Surrogate-model predictions

crystal	space group	system	theory	result
zinc-blende AlAs	-	Re(i), q = +2	estimated HSE06	long-range migration barrier 1.52 eV
ZrO2	P42/nmc	vacancy-mediated Si diffusion, tetragonal, on O's site, paired with a vacancy of O, charge 0	ML-r2SCAN	migration barrier 2.82 eV
BN	P63/mmc	mobile interstitial Pt carrying total charge +2, hexagonal	surrogate r2SCAN	activation energy for migration 0.59 eV
LaAlO3	R-3c	Sb_int in the -1 charge state, rhombohedral	estimated r2SCAN	migration enthalpy 0.98 eV
In2O3	Ia-3	Mo on In moving with a neighbouring V_In, q = 0, bixbyite	ML-predicted r2SCAN	diffusion barrier 3.08 eV
MgO	Fm-3m	Sr(Mg) diffusing via V(Mg) [-2], rock-salt	ML-estimated HSE06	rate-limiting migration barrier 2.54 eV
GeO2	P3121	Mo interstitial carrying total charge +2, α-quartz	ML-estimated HSE06	rate-limiting migration barrier 1.24 eV
bixbyite Y2O3	-	-5 state of Li substituting Y and migrating via a Y vacancy	estimated r2SCAN	migration barrier 1.86 eV
CdTe	-	interstitial Cl atom in charge state +3, zinc-blende	surrogate r2SCAN	long-range migration barrier 0.94 eV
WS2	P63/mmc	interstitial fluorine diffusion, bulk 2H, charge +1	estimated HSE06	energy barrier for diffusion (excluding formation) 1.74 eV
Si	-	Li_Si with a neighbouring V_Si in charge state -1, diamond-cubic	ML-predicted r2SCAN	long-range migration barrier 1.58 eV
ZnS	-	interstitial Nb atoms in the +2 charge state, zinc-blende	ML-predicted HSE06	rate-limiting migration barrier 1.25 eV
GaP	F-43m	Si on Ga moving with a neighbouring V_Ga in the -2 charge state, zinc-blende	estimated r2SCAN	long-range migration barrier 2.55 eV
BeO	P63mc	Pt interstitial, q = +1, wurtzite	ML-estimated r2SCAN	hopping barrier for long-range diffusion 1.11 eV
fcc Pt	-	vacancy-assisted Cr on Pt sites (with V_Pt)	ML-r2SCAN	kinetic barrier to long-range diffusion 1.3 eV
SiC	P63mc	interstitially diffusing Ta with charge +3, 4H	ML-predicted r2SCAN	migration energy 2.41 eV
Nb	-	interstitially diffusing He, bcc	ML-r2SCAN	migration barrier 0.16 eV
HfO2	P21/c	migration of interstitial Ba, monoclinic, charge +2	ML-estimated r2SCAN	migration barrier 2.43 eV
Cu2O	Pn-3m	migration of interstitial gold, cuprite, charge +1	surrogate r2SCAN	migration barrier 0.56 eV
crystalline InGaZnO4, with Ga and Zn ordered in rows	-	interstitially diffusing W carrying total charge +2	ML-HSE06	kinetic barrier to long-range diffusion 1.48 eV
ZnO	P63mc	interstitial N diffusion, wurtzite, charge -3	estimated r2SCAN	migration barrier 1.67 eV
NiSi2	Fm-3m	Ti_Si–V_Si pair, fluorite-type	ML-estimated r2SCAN	long-range migration barrier 1.78 eV
β-Ga2O3	-	mobile interstitial Pd in the +3 charge state	ML-r2SCAN	kinetic barrier to long-range diffusion 0.84 eV
Si2N2O	Cmc21	Mn_i with charge +2, orthorhombic	ML-predicted r2SCAN	activation energy for migration 0.46 eV